Neural-network predictions:

When monoclinic barium phosphide BaP2 (Pc, #7) is calculated with ML-r2SCAN and r2SCAN+rVV10, the static dielectric constant κ is 18.6.

We ran ML-HSE06 on orthorhombic Li2KTaTe2O2 (Cmm2, #35) and found that its static dielectric constant κ is 6.7.

When rhombohedral bismuth indium sulfide BiInS2 (R3m, #160) is calculated with ML-r²SCAN, the static dielectric constant κ is 77.

We ran ML-r²SCAN on KLaW2O8 (I-4) and found that its static dielectric constant κ is 10.7.